Surrogate-model predictions (not first-principles results):

Task: estimate the ML-r²SCAN+rVV10 result for Sr6Na2Sb5HO (space group I4/mcm, #140).
Answer: F_vib including zero-point energy at 200 K 0 meV/atom

Task: estimate the ML-r²SCAN+rVV10 result for Ag2BaSiSe2S2 (space group C2, #5).
Answer: F_vib including zero-point energy at 200 K -1 meV/atom

Task: estimate the ML-r²SCAN result for HSeO4 (space group I41/a).
Answer: F_vib including zero-point energy at 200 K 106 meV/atom

Q: What does ML-r²SCAN+rVV10 give for AlMnLa3Te7 (space group P63, #173)?
A: The F_vib including zero-point energy at 200 K is -15 meV/atom.

Task: estimate the ML-r²SCAN+rVV10 result for BiInMnTe3Se (space group Pm, #6).
Answer: F_vib including zero-point energy at 200 K -21 meV/atom

Q: What does ML-r²SCAN+rVV10 give for ZnZr5Sb2 (space group I4/mcm, #140)?
A: The F_vib including zero-point energy at 200 K is 4 meV/atom.

Task: estimate the ML-r²SCAN result for KSi3SbO9 (space group P-6c2, #188).
Answer: F_vib including zero-point energy at 200 K 81 meV/atom

Task: estimate the ML-r²SCAN result for Pt4RuBa10O14 (space group R3m, #160).
Answer: F_vib including zero-point energy at 200 K 18 meV/atom

Task: estimate the ML-r²SCAN+rVV10 result for BiCl3 (bismuth chloride) (space group C2/m, #12).
Answer: F_vib including zero-point energy at 200 K -13 meV/atom

Task: estimate the ML-r²SCAN+rVV10 result for Cd2SrMgSe4 (space group I-42m, #121).
Answer: F_vib including zero-point energy at 200 K -9 meV/atom

Q: What does ML-r²SCAN give for ZnCa3O6 (space group R-3, #148)?
A: The F_vib including zero-point energy at 200 K is 48 meV/atom.

Q: What does ML-r²SCAN+rVV10 give for Ga12In7VAl5Sb25 (space group P-1, #2)?
A: The F_vib including zero-point energy at 200 K is -4 meV/atom.